Estimates, from a fitted model

Each compound, then its ML-estimated bandgap [eV]
VRuAs is 0.45
Rb2Ba3(V2Te7)2 is 0.45
AsIN is 2.27
TlKZnS2 is 2.51
As0.94P0.06S is 2.35
TbEu3(TeCl3)2 is 2.18
Nd4Se2.91S0.09O4 is 1.93
Sr0.25Ba0.75O is 4.20
SrCa2As2 is 1.88
CoBr is 2.18
C2 SrAgGeAuSe4 is 1.46
Cs0.97Rb0.03Au2Br3 is 2.96
Rb0.3Na0.7ScSe2O6 is 5.23
Ga0.878In0.122As0.16Sb0.84 is 0.61
SmKO3 is 4.06
Ge0.19Sn0.81S is 1.28